Predictions of a model fitted to DFT (not calculations):

* MgTiO3 (0001) (ilmenite structure)–Sc (0001) interface: ML-r2SCAN+rVV10 with HSE06 band edges φBn 0.48 eV
* KEu4B3N6 (Im-3m, No. 229): ML-DFT-r2SCAN bare plasma frequency ωpl 0.53 eV
* AlAsS4 (P-1, No. 2): ML-r2SCAN+rVV10 hole effective mass 1.86 m0
* Hf3MgSb5 (P6_3/mcm, No. 193), (11-21) face: ML-DFT-r2SCAN work function 4.28 eV